Estimates, from a fitted model

For each compound: ML-estimated band gap E_g [eV]; ML-estimated Debye temperature θ_D [K]
BrNbO<sub>4</sub> | 3.04 278
BaTa2O3(SbO4)2 | 3.62 377
Ta2Tl3Se9 | 1.09 133
Br<sub>8</sub>CaNb<sub>2</sub>Se<sub>2</sub> | 1.65 150
Eu<sub>0.5</sub>La<sub>1.5</sub>VNiO<sub>6</sub> | 1.31 418
GeS<sub>3</sub>Si | 2.71 245
RbTm<sub>0.9</sub>Dy<sub>0.1</sub>ZnTe<sub>3</sub> | 1.70 156
AlCuGeS<sub>4</sub> | 2.60 342